Estimates from a network trained on simulations for possibly hypothetical materials (not first-principles results):

We ran ML-r2SCAN+rVV10 with HSE06 band edges on ScPO4(100) (zircon type) with a Cu(001) overlayer and found that its electron Schottky barrier is 1.96 eV.
We ran ML-r²SCAN on the (0001) trigonal InAl2F9 surface [P-3c1, trigonal] and found that its VBM depth below vacuum is 9.85 eV.